Estimates, from a fitted model

Table. ML-estimated band gap [eV].
Sr6PtS8 = 2.0
V2Pb2Te1.97S0.03O11 = 2.9
SbIrSe = 1.1
NiH7SO8 = 4.8
CuTi1.7Sn0.3S4 = 0.38
Ag2ZnSn0.12Ge0.88S4 = 2.4
Dy3InSe6 = 1.7
GeS1.94Se0.06 = 3.3
Cs3K9(PS4)4 = 3.7
EuAgSbS3 = 1.5
SrTbAgSe3 = 2.1
AgSn0.1GaGe0.9Se4 = 1.9
BeTe0.96S0.04 (R3m) = 2.8
Ca2P2Te6 = 1.6
K2SnAs2Se6 = 1.5
Al0.75Ga0.25SiAgTe4 = 1.5
Sr3Al2Cu2S2O5 = 3.1
Sn1.35Ge0.65O4 = 3.9
Sr2CaCl2O2 = 5.7
Ga3Ge7Rb3Se20 = 2.3
Ca3SmP3 = 1.2
PbN2F4O2 = 4.3
KGd0.95La0.05S2 = 3.7
KNi2B3O7 = 3.6
Ba6SiZn3P6O26 = 6.1
ZnAgPSe4 = 2.1
Cu3S2Br2 = 1.4
Sr2PrNbO6 = 3.8
SnAs2S6 (R3) = 2.1
Sr2NbCdO6 = 3.6
La2K2As2S9 = 2.6
In0.67Ga0.33P = 1.7